Rough figures, taken from calculations and perturbed at random.

The metastable (+1/+2) double donor level above the valence band for the H(i)–H(i) complex in monoclinic hafnium(IV) oxide, according to approximate HSE06, is about 5.1 eV.
Checked the approximate r²SCAN (Ansatz, on a learned potential's structure, grain ang: 15, mesh ang: 48, relaxed ang: 10) segregation energy per defect for a Σ5(210) grain boundary in Cu with C in hole 1, in a 2-fold cell and got about -0.87 eV.
The approximate r²SCAN+rVV10 with HSE06 band edges functional places the CBO (HfSe3 relative to In2Se3-oct) for the HfSe3/In2Se3-oct vdW heterojunction (remark: unreliable, as it has next to no gap) at about 0.6 eV.
Within the approximate r2SCAN approximation, the max. ETS over solute jumps for migration of the Cu(Zn)–Vac(Zn) pair in zinc-blende ZnSe (F-43m, q = -3) (remark: The guest and the vacancy have formal charges of one sign, so they may repel, and be kept together only by the definition) takes the value 1.28 eV.
Our approximate r2SCAN estimate of the relative energy of the most stable configuration found at 4.34 Å separation (q = +3, closest pair set to zero) for the Si(In)–Vac(O) complex in bixbyite diindium trioxide is 1.2 eV.
With the approximate r2SCAN functional, the energy barrier for three-dimensional migration for Ga migration by the interstitial mechanism in ZnTe (F-43m, zinc-blende, charge +1) works out to about 0.92 eV.
Approximate r2SCAN | the C(O)–Ti(Zr) complex in m-zirconium(IV) oxide (remark: some electrons of C_O–Ti_Zr(-3) may be the host's own) | (−3/−2) triple acceptor level above the valence band | 3.83 eV
Based on approximate r2SCAN, the upper limit on E_mig for 3D diffusion for migration of the N(C)–Vac(C) pair in 4H-carborundum (P63mc, q = +2, unpaired electrons: 1) is estimated at about 5.10 eV.
